Learned estimates of DFT results for real and hypothetical materials (not calculations):

We ran ML-r2SCAN+rVV10 on Hf3Si2(100) [P4/mbm] on top of GeO2(100) [P42/mnm] and found that its interfacial dipole energy is -2.3 eV.